Surrogate-model predictions

- bixbyite In2O3 (space group Ia-3), Zn substituting for In adjacent to Be substituting for In: ML-HSE06 association energy for Be_In(+1) + Zn_In(0) → Be_In–Zn_In(+1) 1.13 eV